Approximate values: calculated results with some random noise added.

Note on a H(i)-H(i) pair in 4H-SiC (P63mc): metastable (-/2-) double acceptor level below the conduction band with approximate hybrid DFT (HSE06) is 1.3 eV.
In the approximate hybrid DFT (HSE06) description of gallium interstitial migration in α-quartz SiO2 (P3221, charge state +1), the migration energy barrier along the [0 0 1] direction is 0.44 eV.
What does approximate hybrid DFT (HSE06) give for the metastable (6+/5+) transition level below the conduction band of C on O's site next to C on O's site in beta-Ga2O3 (C2/m) (remark: C_O–C_O(+6) may not be converged; the host may rearrange around C_O–C_O(+6))? about 3.3 eV.
Our approximate hybrid DFT (HSE06) estimate of the metastable (+/0) donor level above the valence band for the point defect O(As) in GaAs (gallium arsenide) is 1.6 eV.
Within the approximate hybrid DFT (HSE06) approximation, the E_bind (neutral defects, positive = bound) for a Ca(Zr)-Mg(Zr) pair in monoclinic ZrO2 (P21/c) (remark: the host may rearrange around Ca_Zr–Mg_Zr(0); the host may rearrange around Ca_Zr(0)) takes the value 1.13 eV.
The approximate r2SCAN+rVV10 with HSE06 band edges prediction for the VBO (SnS relative to Mo0.75W0.25Se2) of the 2D heterostructure W0.25Mo0.75Se2/SnS (remark: this method failed a lab check: barrier for holes) is 0.54 eV.
In the approximate hybrid DFT (HSE06) description of B on Si's site next to Ga on Si's site in 4H-SiC (P63mc), the E_bind (neutral defects, positive = bound) is -0.01 eV.
What does approximate hybrid DFT (HSE06) give for the segregation energy from bulk Si0.5Ge0.5 of tellurium replacing germanium or silicon at the interface of Si0.5Ge0.5 grown on (001)-oriented germanium (1.55×10¹⁴ per cm²) (remark: the alloy is an ordered stand-in)? 0.06 eV.
The table lists the approximate DFT (r2SCAN) minimum energy found with respect to the nearest pair for charge +1 and defect–defect distance 3.85 Å for Ge on Al's site next to La on Al's site in alpha-Al2O3 (R-3c) as about 0.7 eV.
For reference, the approximate DFT (r2SCAN) 3D migration barrier for nitrogen interstitial migration in rock-salt TiC (Fm-3m) is 3.02 eV.
This section concerns the rock salt-type VC(110)/In(101) interface, whose work of interfacial separation per unit area in approximate r2SCAN+rVV10 is 2.7 J m⁻².
Estimated maximum E_saddle among steps that move the dopant for diffusion of the N(O)-Vac(O) complex in bixbyite Sc2O3 (Ia-3, charge state +1) (approximate hybrid DFT (HSE06)): about 1.64 eV.
At the approximate hybrid DFT (HSE06) level, the (2+/+) double donor level above the valence band for a F(O)-W(In) pair in InGaZnO4 (indium gallium zinc oxide) (P2/m, an ordered alloy) (remark: at or just beyond a band edge in HSE06) is about 3.3 eV.
Estimated vacancy–solute binding energy (positive values indicate attraction) for diffusion of the Ga(Ti)-Vac(Ti) complex in hcp Ti (P63/mmc) (approximate DFT (r2SCAN)): about 0.0 eV.
Modelling a C(Si)-P(Ge) pair in zinc-blende Si0.5Ge0.5 (an ordered alloy) (remark: C_Si–P_Ge(+1) can rearrange into a lower defect; C_Si(0) can rearrange into a lower defect) with approximate hybrid DFT (HSE06), one finds that the E_bind (p-type limit, EF = Ev, positive = bound) is about -0.6 eV.
Evaluating the Em (3D, upper bound) for gold interstitial migration in α-quartz SiO2 (P3221, charge state -1) with approximate DFT (r2SCAN) gives 0.9 eV.
